| Crystal | Theory | Remark | Work of adhesion [J/m2] |
|---|---|---|---|
| double-layer NbReTe₄ | ML-r²SCAN+rVV10 | this method failed a lab check | 0.347 |
| bilayer Zr2AsS2 | ML-r²SCAN+rVV10 | this method failed a lab check | 0.330 |